Machine-learning estimates, not calculations

{"compound": "4H-SiC", "space_group": "P63mc", "system": "N_C-Cr_i pair", "method": "ML-HSE06", "binding energy for E_F pinned at the conduction band's bottom [eV]": 1.09}
{"compound": "wurtzite AlN", "system": "1NN complex of a single Al vacancy with P at a site normally held by Al", "method": "surrogate HSE06", "neutral-state association energy [eV]": 6.17}
{"compound": "zinc-blende GaSb", "system": "F on Sb's site next to Sr on Ga's site", "method": "surrogate HSE06", "remark": "shallow levels aren't counted", "thermodynamic +1/-1 level above the valence band [eV]": 0.43}
{"compound": "α-quartz SiO2", "system": "K substituting for Si next to Hf on the Si sublattice", "method": "surrogate HSE06", "binding energy (positive if they attract) (Hf_Si(0) + K_Si(-1) → Hf_Si–K_Si(-1)) [eV]": 1.18}
{"compound": "bulk 2H-MoS2", "system": "substitutional In on the Mo sublattice next to substitutional Ti on the Mo sublattice", "method": "ML-estimated HSE06", "energy released by the reaction In_Mo(-2) + Ti_Mo(-1) → In_Mo–Ti_Mo(-3) [eV]": -0.6}
{"compound": "rutile SnO2", "system": "Sc at a site normally held by Sn paired with a single Na atom replacing Sn at nearest-neighbour distance", "method": "ML-estimated HSE06", "remark": "shallow levels aren't counted", "-1/-2 transition level relative to the CBM (downward) [eV]": 1.22}
{"compound": "Ga2O3", "space_group": "C2/m", "system": "vacancy-mediated Re_Ga (V_Ga partner) in the -2 charge state, β-phase", "method": "ML-predicted r2SCAN", "migration barrier [eV]": 2.58}
{"compound": "rhombohedral LaAlO3", "space_group": "R-3c", "system": "Ca-on-La substitution in the first coordination shell of the Na interstitial", "method": "ML-HSE06", "remark": "shallow levels aren't counted", "ε(+2/+1) above the valence band maximum [eV]": 0.04}
{"compound": "cubic BN", "system": "complex of substitutional C on the N sublattice and a Cu interstitial", "method": "estimated HSE06", "remark": "shallow levels aren't counted", "ε(0/-2) referenced to the valence band edge [eV]": 5.67}
{"compound": "zinc-blende GaAs", "space_group": "F-43m", "system": "In substituting for Ga next to Li replacing a Ga atom", "method": "estimated HSE06", "binding energy of the pair in charge state 0 [eV]": 0.05}
{"compound": "SiGe", "space_group": "F-43m", "system": "Fe migration by the interstitial mechanism, ordered zinc-blende, charge +2", "method": "ML-predicted HSE06", "long-range migration barrier [eV]": 0.76}
{"compound": "rutile GeO2", "system": "one P atom in place of a host O atom paired with Zr substituting for Ge at nearest-neighbour distance", "method": "ML-HSE06", "equilibrium binding energy at the conduction band's bottom [eV]": -0.31}
{"compound": "ZrSiO4", "space_group": "I41/amd", "system": "B on Si's site next to Re on Zr's site", "method": "surrogate HSE06", "complex binding energy for total charge -2 [eV]": -0.17}
{"compound": "zinc-blende GaP", "system": "Te on the P sublattice with K at an interstitial site as its nearest neighbour", "method": "estimated HSE06", "charge-conserving binding energy for Te_P(+1) + K_i(+1) → Te_P–K_i(+2) [eV]": -0.34}
{"compound": "β-Si3N4", "space_group": "P63/m", "system": "nearest-neighbor pair of sodium substituting for silicon and hafnium in place of one silicon atom", "method": "surrogate HSE06", "remark": "shallow levels aren't counted", "+1/0 level relative to the VBM [eV]": 0.44}
{"compound": "monoclinic ZrO2", "space_group": "P21/c", "system": "Hf at a Zr site next to a Mn_i interstitial", "method": "surrogate HSE06", "binding energy with the Fermi level at mid-gap [eV]": 0.05}
{"compound": "litharge-type SnO", "system": "nearest-neighbor pair of a Be interstitial and substitutional P on the O sublattice", "method": "ML-estimated HSE06", "complex binding energy with E_F at the valence band's top [eV]": 0.84}
{"compound": "HfZrO4", "space_group": "Pc", "system": "1NN complex of the Sb-on-Hf substitution with an empty Zr lattice site, an ordered alloy", "method": "surrogate HSE06", "remark": "shallow levels aren't counted", "transition level for 0/-1 relative to the VBM [eV]": 1.71}
{"compound": "silicon", "system": "Co_i-Mn_i complex", "method": "estimated HSE06", "binding energy (positive if they attract) (Fermi level at the conduction band's bottom) [eV]": 0.75}
{"compound": "Al2O3", "system": "Co atom at an interstitial site carrying total charge 0, corundum", "method": "ML-predicted r2SCAN", "hopping barrier for long-range diffusion [eV]": 1.71}
{"compound": "zinc-blende ZnSe", "system": "Na interstitial and a single Cl atom replacing Se on neighbouring sites", "method": "ML-estimated HSE06", "remark": "shallow levels aren't counted", "transition level above valence band (+2/0) [eV]": 2.27}
{"compound": "m-HfO2", "system": "Fe on Hf's site next to interstitial Cu", "method": "ML-predicted HSE06", "remark": "shallow levels aren't counted", "transition level above valence band (+2/+1) [eV]": 0.81}
{"compound": "InGaZnO4", "space_group": "P2/m", "system": "Li_In-Sn_In pair, an ordered alloy", "method": "estimated HSE06", "remark": "shallow levels aren't counted", "location of ε(+1/0) above the valence band edge [eV]": 0.39}
{"compound": "A-type La2O3", "system": "carbon atom occupying an oxygen site next to calcium at a lanthanum site", "method": "ML-estimated HSE06", "binding energy at E_F = mid-gap [eV]": 1.24}